Neural-network predictions for possibly hypothetical materials (not simulated directly):

compound	space group	functional	remark	highest optical phonon frequency at Γ [cm⁻¹]
BaGdCsSe3	C2/c	ML-r2SCAN+rVV10	without LO-TO splitting	173
Sn2Mn12BaP2O24	R-3	ML-r2SCAN+U	without LO-TO splitting	919
Co2Pa3ThC6	C2/m	ML-r2SCAN	without LO-TO splitting	808
PdCaF4	I4/mcm	ML-r2SCAN	without LO-TO splitting	515